Machine-learning estimates, not calculations

## 2H-WSe2 (P63/mmc), Mg on W's site next to a vacancy of W
estimated HSE06 results
remark: shallow levels aren't counted
ε(−/2−) − E<sub>v</sub>: 0.81 eV